Predictions of a model fitted to DFT (not first-principles results).

crystal & method & interfacial energy γ [J/m²] \\
\hline
HfRh$_3$/BeTe(110) interface & ML-r2SCAN & 0.5 \\